(010) CaNiGe surface in No. 14
functional: ML-r2SCAN
work function: 3.51 eV

(101) YSc3Al4 surface in No. 51
functional: ML-r2SCAN
γ_surf: 1.42 J m-2